Neural-network predictions for real and hypothetical materials (not first-principles results).

ML-r2SCAN meta-GGA predicts that the intermetallic Na₃MgTl₄(112) surface (I4/mmm, No. 139) has a WF of 3.03 eV.

ML-r2SCAN meta-GGA predicts that the (001) surface of Cu2In3 (P4/nmm) has a WF of 4.14 eV.